Machine-learning estimates, not calculations

| formula | theory | work of separation [J/m²] |
|---|---|---|
| SrAgP (10$\bar{1}$0) on CuCrO$_2$ (1$\bar{1}$02) | ML-r2SCAN+rVV10 | 0.83 |